A fitted model's guesses for materials that may not exist (not calculations):

| Compound | Functional | Remark | φBn [eV] |
|---|---|---|---|
| Fm3̄m Pt(111) on P4̄m2 HgCdTe₂(001) [zincblende (100)] | ML-r²SCAN+rVV10 with HSE06 band edges | this method failed a lab check | -0.17 |
| Fm-3m La(100) on Fm-3m SrSe(100) | ML-r²SCAN+rVV10 with HSE06 band edges | this method failed a lab check | 0.18 |
| Fm-3m Al(111) on I4/mmm Ba4As2O(001) | ML-r²SCAN+rVV10 with HSE06 band edges | this method failed a lab check | 0.23 |
| Fm3̄m Ag(100) on C2/m MgV₂O₆(001) | ML-r²SCAN+rVV10 with HSE06 band edges | this method failed a lab check | 0.60 |
| I4/mmm ZrH2(101) on F-43m AlSb(110) | ML-r²SCAN+rVV10 with HSE06 band edges | this method failed a lab check | 0.79 |
| Im3̄m Cr(111) on P3̄m1 La₂O₃(0001) | ML-r²SCAN+rVV10 with HSE06 band edges | this method failed a lab check | 1.31 |
| P4/mmm CoPt(001) on I4̄2d AgInS₂(101), lattice match 4 | ML-r²SCAN+rVV10 with HSE06 band edges | this method failed a lab check | 0.20 |
| Fm3̄m ErSb(100) on P6̄2m CaAgAs(0001) | ML-r²SCAN+rVV10 with HSE06 band edges | this method failed a lab check; 4f levels left out | 0.49 |